Task: estimate the ML-r²SCAN+rVV10 result for monolayer PtSe₂ on a TiN(100) electrode.
Answer: work of adhesion W_adh for rigid separation 1.02 J/m2

Task: estimate the ML-r²SCAN+rVV10 result for monolayer GaS on a MoSi₂(110) electrode.
Answer: work of adhesion W_adh for rigid separation 0.58 J/m2

Task: estimate the ML-r²SCAN+rVV10 result for monolayer ZrS₃ on a Co(0001) electrode.
Answer: work of adhesion W_adh for rigid separation 2.44 J/m2

Q: What does ML-r²SCAN+rVV10 give for monolayer PbI₂ on a Pd(111) electrode?
A: The work of adhesion W_adh for rigid separation is 1.11 J/m2.